The numbers that follow are not calculations or measurements: all are machine-learned estimates of what the specified method would give. Some random noise has been added.

Going by ML-estimated HSE06 hybrid DFT, the binding energy (positive if they attract) (between neutral defects) for the oxygen-antimony pair (O_i–Sb_Te) in zincblende CdTe should be 0.8 eV.
With the ML-estimated HSE06 hybrid DFT functional, the association energy (neutral pair from neutral constituents, positive if bound) for a V_O-Sr_Sn pair in tetragonal SnO works out to 1.5 eV.
Modelling an O vacancy neighboring a Sc interstitial defect in tetragonal SnO with ML-estimated HSE06 hybrid DFT, one finds that the binding energy (positive if they attract) (between neutral defects) is about 0.56 eV.
[ML-estimated HSE06 hybrid DFT] The binding energy Eb (neutral defects, positive if bound) for the complex formed by a Sb dopant on a S site and a Sb dopant on a S site in cubic ZnS is about 0.9 eV.
